Predictions of a model fitted to DFT for real and hypothetical materials.

formula, symmetry, theory, plasma energy [eV]
Ni₂AgInB, No. 123, ML-DFT (r2SCAN), 5.0
ZnCo₂Ir, No. 63, ML-DFT (r2SCAN), 4.4